# Surrogate-model predictions for known or invented materials

When Rb2HgSnSe4 (I-42m) is calculated with ML-r²SCAN+rVV10, the CBM effective mass is 0.4 m0. When a ZrNi2Ga contact on 3C-SiC(001) is calculated with ML-r²SCAN with HSE06 band edges (remark: this method failed a lab check), the n-type Schottky barrier is 0.6 eV. When Zr9Sn2Mo5O15 (P-3m1) is calculated with ML-r2SCAN meta-GGA, the formation enthalpy is -2.5 eV/atom. When Cl migration by the vacancy mechanism in Mo3SeCl7 (P3m1) (charge: -1, path: the easiest) is calculated with ML-r²SCAN+U+rVV10 on a learned potential's paths, the migration barrier Em is 0.9 eV. We ran ML-r2SCAN meta-GGA on Ag2NbS5Sb (Pnma) and found that its CBM effective mass is 1.1 m0. We ran ML-r2SCAN meta-GGA on La–Si–Ta–O glass (16.8 at.% La, 16 at.% Si, 2.9 at.% Ta and 64.3 at.% O) (remark: a learned potential made the glass) and found that its energy of formation per atom is -3.4 eV/atom. We ran ML-r2SCAN meta-GGA on Ge3Mg3O4Sn2Te4 (C2/c) and found that its predicted VBM–CBM gap is 0.5 eV. We ran ML-HSE06 hybrid DFT on tin-site manganese in GeMg2N4Sn (Pmn21) (remark: further charges may be stable) and found that its (0/−) thermodynamic transition level above the valence band edge is 1.8 eV.